Estimates from a network trained on simulations for materials that may not exist (not first-principles results)

Q: What does ML-DFT (r2SCAN) give for C7H15IO3 (space group #4)?
A: The r2SCAN-calculated gap in the absence of spin-orbit effects is 4.63 eV.

Q: What does ML-r2SCAN+U give for the (01-15) Ba2CoAs6O12 surface (space group #148)?
A: The estimated E_gap at the surface is 3.02 eV.

Q: What does ML-DFT (r2SCAN) give for La7Mg42Zn3FeRu (space group #15)?
A: The density of states at the Fermi level is 0.552 per eV per atom.

Q: What does ML-DFT (r2SCAN) give for Ba5Cu2Ga (space group I4/mcm)?
A: The interband ε_2 at 5 eV is 3.17.